Surrogate-model predictions

1. molybdenum monocarbide (10-10) [P-6m2]/Ti2AlN(0001) [P63/mmc]: ML-predicted r²SCAN+rVV10 W_sep 6.49 J/m²
2. LaPd3(100) [Pm-3m]/titanium disilicide (010) [Fddd]: ML-predicted r²SCAN+rVV10 W_sep 3.55 J/m²
3. iron monoboride (001) [Pnma]/yttrium dihydride (110) [Fm-3m]: ML-predicted r²SCAN+rVV10 W_sep 1.85 J/m²
4. Fm-3m K2Pt(111) on P21/m ZrSe3(001): ML-predicted r²SCAN+rVV10 W_sep 0.4 J/m²
5. Ce(111) on MgTiO3(10−14) (ilmenite structure): ML-predicted r²SCAN+rVV10 (remark: this method failed a lab check: a work of adhesion's change between two substrates) W_sep 1.74 J/m²
6. Ti5Si4(001) [P41212]/tungsten monoboride (001) [I41/amd]: ML-predicted r²SCAN+rVV10 W_sep 3.99 J/m²
7. niobium(100) [Im-3m]/ruthenium dioxide (100) [P42/mnm]: ML-predicted r²SCAN+rVV10 W_sep 5.51 J/m²
8. Pm-3m YMg(110) on R-3 MnTiO3(01-12): ML-predicted r²SCAN+rVV10 (remark: this method failed a lab check: work of separation) W_sep 2.35 J/m²
9. C2/m TaSb2(001) on I4/mcm Ta5Si3(211): ML-predicted r²SCAN+rVV10 W_sep 3.59 J/m²
10. titanium nitride (100) [Fm-3m]/RbLuS2(10-14) [R-3m]: ML-predicted r²SCAN+rVV10 (remark: this method failed a lab check: work of separation) W_sep 0.67 J/m²
11. niobium diboride (10-11) [P6/mmm]/Ta6S(001) [C2/c]: ML-predicted r²SCAN+rVV10 W_sep 3.81 J/m²
12. cadmium germanium arsenide (101) [I-42d]/gallium antimonide (100) [F-43m]: ML-predicted r²SCAN+rVV10 W_sep 0.81 J/m²
13. vanadium aluminum carbide (0001) [P63/mmc]/LuPd(100) [Pm-3m]: ML-predicted r²SCAN+rVV10 W_sep 3.63 J/m²
14. FeAl3Si2(100) [Pbcn]/nickel arsenide (10-11) [P63/mmc]: ML-predicted r²SCAN+rVV10 W_sep 2.41 J/m²
15. molybdenum monocarbide (11-20) [P-6m2]/tin(100) [I41/amd]: ML-predicted r²SCAN+rVV10 W_sep 2.47 J/m²
16. titanium(0001) [P63/mmc]/SiGe(110) [F-43m]: ML-predicted r²SCAN+rVV10 (remark: this method failed a lab check: work of separation) W_sep 3.57 J/m²